Machine-learning estimates, not calculations

ML-estimated HSE06 gives Ag at a Si site paired with a Be interstitial in sinoite (Si2N2O) a binding energy of the -3 complex of 1.31 eV.